Neural-network predictions for materials that may not exist (not simulated directly)

compound; space group; method; effective mass (holes) [m_e]
rhombohedral K4V6O24Se3; R-3c; ML-r²SCAN; 17.3